Estimates for ideal, clean interfaces

| Formula | Method | Remark | W_sep [J/m^2] |
|---|---|---|---|
| I4/mcm AgAuF4(110) on Pm-3m SrTiO3(110) | surrogate r²SCAN+rVV10 | - | 0.65 |
| cubic YH₂(110)/cubic K₂SnCl₆(110) stack | surrogate r²SCAN+rVV10 | this method failed a lab check: work of separation | 1.6 |
| half-Heusler NdPdBi(110)/cubic AlAs(110) stack | surrogate r²SCAN+rVV10 | - | 1.14 |
| Chevrel-phase Mo₃Te₄(10-11)/hexagonal Sr(10-10) stack | surrogate r²SCAN+rVV10 | - | 1.79 |
| I4/mmm NbPd3(112) on Cmcm Hf3AlN(001) | surrogate r²SCAN+rVV10 | - | 3.82 |
| tetragonal YB₄(100)/orthorhombic PdGe(011) stack | surrogate r²SCAN+rVV10 | - | 2.22 |
| hexagonal ZrNi₃(10-10)/cubic TiN(100) stack | surrogate r²SCAN+rVV10 | - | 2.6 |
| rhombohedral SrZrN₂(10-14)/orthorhombic RbO(001) stack | surrogate r²SCAN+rVV10 | - | 0.26 |
| I4/mcm Zr2Ni(211) on Pm-3m HfIr3(100) | surrogate r²SCAN+rVV10 | - | 5.64 |
| orthorhombic Li₂PdO₂(001)/hexagonal Si₃N₄(10-10) stack | surrogate r²SCAN+rVV10 | - | 2.9 |
| hexagonal Mg(10-11)/hexagonal Zr(10-11) stack | surrogate r²SCAN+rVV10 | - | 2.45 |
| P63/mmc MnSb(10-10) on P-6m2 NbN(10-11) | surrogate r²SCAN+rVV10 | - | 2.36 |
| Im-3m Ta(100) on P-421c Pd4S(001) | surrogate r²SCAN+rVV10 | - | 5.51 |
| rhombohedral TlBiTe₂(0001)/β-Ba₂TiO₄(001) stack | surrogate r²SCAN+rVV10 | - | 0.64 |
| cubic Rb₂PtCl₆(110)/rock-salt TmN(100) stack | surrogate r²SCAN+rVV10 | - | 0.47 |
| orthorhombic NiGe(011)/tetragonal NbAs(001) stack | surrogate r²SCAN+rVV10 | - | 3.66 |